Within ML-r²SCAN, Ge2LaMnScSi in C2/c is found to have an absorptive part ε2 of the interband dielectric function averaged from 800 to 2500 nm of 29.
MnO5Te2 in Pbcn (at 300 K) was studied in ML-r2SCAN+U, where its phonon thermal conductivity (κph) equals 1.8 W m⁻¹ K⁻¹.
Within ML-r²SCAN, O8SrTa2Zr in P-3 is found to have a r2SCAN gap without SOC of 4.9 eV.
Within ML-r²SCAN, Ba3NiPt in C2/m is found to have a reflectance trough wavelength of 498 nm.